Learned estimates of DFT results for materials that may not exist

When monoclinic Ba7SrGa32O56 (space group C2) is calculated with ML-r2SCAN meta-GGA, the valence-band hole effective mass is 9 mₑ.
We ran ML-r2SCAN+rVV10 on Pt(111) on Sn-ended Ti2SnC(0001) (211 MAX structure) (remark: this method failed a lab check) and found that its interfacial work of separation is 3.4 J/m².
When tetragonal CrScVO4(1 1 0) surface (space group P4_122) is calculated with ML-RPBE, the energy of hydrogen adsorption with the revised Perdew–Burke–Ernzerhof (RPBE) functional is -0.1 eV.
We ran ML-HSE06 hybrid DFT on monoclinic Na3Mn2SbO6 (space group C2/m) and found that its predicted band gap is 2.7 eV.